Learned estimates of DFT results for materials that may not exist.

| formula | space group | functional | remark | highest phonon wavenumber at q = 0 (without LO–TO splitting) [1/cm] |
|---|---|---|---|---|
| Li2S4W | P-4n2 | ML-r2SCAN+rVV10 | without LO-TO splitting | 513 |